Surrogate-model predictions

monoclinic HfO2, Ti on Hf's site next to interstitial Na
functional: ML-estimated HSE06
association energy for Ti_Hf(-1) + Na_i(+1) → Ti_Hf–Na_i(0): 0.75 eV